Machine-learning estimates, not calculations

KH (110)/BaMg₂As₂ (0001) stack by ML-r2SCAN+rVV10 => separation work 0.76 J/m2
Pt₃Te₄ (0001)/TiO₂ (101) [P4₂/mnm] stack by ML-r2SCAN+rVV10 (remark: this method failed a lab check: work of separation) => separation work 0.35 J/m2
Hf (0001)/NbPd₃ (112) stack by ML-r2SCAN+rVV10 => separation work 4.44 J/m2
P-3m1 Ba3MgNb2O9(11-20) on F-43m ZnSe(110) by ML-r2SCAN+rVV10 => separation work 0.8 J/m2
Ag(001) on LiAlO2(100) (γ-LiAlO2 structure) by ML-r2SCAN+rVV10 (remark: this method failed a lab check: a work of adhesion's change between two substrates) => ideal work of separation (W_sep) 0.5 J/m2
NiB (111)/LuMg (110) stack by ML-r2SCAN+rVV10 => separation work 3.45 J/m2
Cr (110)/B-terminated aluminium diboride-structured NbB₂ (0001) stack by ML-r2SCAN+rVV10 (remark: this method has passed no lab check, and failed one on pairs that react) => ideal work of separation (W_sep) 4.87 J/m2
Fe (110)/ZrGe₂ (010) stack by ML-r2SCAN+rVV10 => separation work 3.64 J/m2
NbP (101)/NiB (111) stack by ML-r2SCAN+rVV10 => separation work 2.79 J/m2
YZn (100)/HoAs (100) stack by ML-r2SCAN+rVV10 => separation work 1.93 J/m2
Pm-3m PbTiO3(100) on P63/mmc MoS2(0001) by ML-r2SCAN+rVV10 => separation work 0.78 J/m2
NiAl (111)/CsBr (110) stack by ML-r2SCAN+rVV10 (remark: this method failed a lab check: work of separation) => separation work 0.55 J/m2
Pt (100)/rhombohedral LaAlO₃ (01-12) stack by ML-r2SCAN+rVV10 (remark: this method failed a lab check: work of separation) => separation work 1.73 J/m2
Nb (100)/InI (111) stack by ML-r2SCAN+rVV10 (remark: this method failed a lab check: work of separation) => separation work 1.73 J/m2
Mo₂C (010)/HfW₂ (111) stack by ML-r2SCAN+rVV10 => separation work 5.52 J/m2
ZrH₂ (101)/RbLaO₂ (10-14) stack by ML-r2SCAN+rVV10 (remark: this method failed a lab check: work of separation) => separation work 0.6 J/m2